Approximate values from a learned model for real and hypothetical materials (not first-principles results).

Crystal & Space group & Theory & Hole mass [m_e] \\
\hline
Sb₂Te₂Se & R3̄m & ML-r2SCAN+rVV10 & 0.15 \\